Estimated by a model fitted to DFT

We ran surrogate r²SCAN+rVV10 on TiAl₃(001) [I4/mmm] on a Ti₅Si₃(0001) [P6₃/mcm] substrate and found that its work of separation per unit area is 3.3 J/m^2.
We ran surrogate r²SCAN+rVV10 on a Ti(0001)/B-terminated TiB₂(0001) (aluminium diboride structure) stack (remark: this method has passed no lab check, and failed one on pairs that react) and found that its interface separation energy is 8.3 J/m^2.
We ran surrogate r²SCAN+rVV10 on Fe₃O₄(110) [Fd3̄m] on a Li₂Se(110) [Fm3̄m] substrate (remark: this method failed a lab check: work of separation) and found that its work of separation per unit area is 1.4 J/m^2.
When BN(110) [F4̄3m] on a Ba₂HfS₄(110) [I4/mmm] substrate is calculated with surrogate r²SCAN+rVV10, the work of separation per unit area is 0.5 J/m^2.
When Fe(100) [Im3̄m] on a CuAl₂(101) [I4/mcm] substrate is calculated with surrogate r²SCAN+rVV10, the work of separation per unit area is 3.7 J/m^2.
When Fd-3m PrPt2(111) on Im-3m Nb(111) is calculated with surrogate r²SCAN+rVV10, the work of separation per unit area is 3.6 J/m^2.
We ran surrogate r²SCAN+rVV10 on Im-3m W(110) on P6/mmm FeSn(20-21) and found that its work of separation per unit area is 3.4 J/m^2.
When ScS(100) [Fm3̄m] on a KYS₂(101̄4) [R3̄m] substrate is calculated with surrogate r²SCAN+rVV10 (remark: this method failed a lab check: work of separation), the work of separation per unit area is 0.5 J/m^2.
We ran surrogate r²SCAN+rVV10 on Al₂O₃(100) [C2/m] on a BaMg₂P₂(0001) [P3̄m1] substrate and found that its work of separation per unit area is 0.5 J/m^2.
When Gd₂Ti₂O₇(110) [Fd3̄m] on a Sr₃BiN(110) [Pm3̄m] substrate is calculated with surrogate r²SCAN+rVV10, the work of separation per unit area is 1.3 J/m^2.
We ran surrogate r²SCAN+rVV10 on Fd-3m Si(100) on Pnma CaSnO3(100) and found that its work of separation per unit area is 2.4 J/m^2.
We ran surrogate r²SCAN+rVV10 on I4/mcm Cr5B3(112) on R-3m Ba2NF(10-14) (remark: this method failed a lab check: work of separation) and found that its work of separation per unit area is 2.2 J/m^2.
We ran surrogate r²SCAN+rVV10 on Ru(0001) [P6₃/mmc] on a Ni₃Si(111) [Pm3̄m] substrate and found that its work of separation per unit area is 4.7 J/m^2.
We ran surrogate r²SCAN+rVV10 on P63/mcm Y5Si3(0001) on Pnnm PtGe2(110) and found that its work of separation per unit area is 2.7 J/m^2.
We ran surrogate r²SCAN+rVV10 on V₃Ge(100) [Pm3̄n] on a CeO₂(111) [Fm3̄m] substrate (remark: this method failed a lab check: work of separation) and found that its work of separation per unit area is 2.4 J/m^2.
When ZrSi₂(021) [Cmcm] on a ZrGe(110) [Pnma] substrate is calculated with surrogate r²SCAN+rVV10, the work of separation per unit area is 2.4 J/m^2.